Machine-learning estimates, not calculations

low quartz (silica), pair made of rhenium at the silicon position and the sodium interstitial
functional: ML-predicted HSE06
binding energy (positive if they attract) (Re_Si(-1) + Na_i(-1) → Re_Si–Na_i(-2)): 0.81 eV

ordered ferroelectric HZO [Pc], chromium interstitial migration, charge state +6
functional: ML-predicted HSE06
migration barrier: 2.32 eV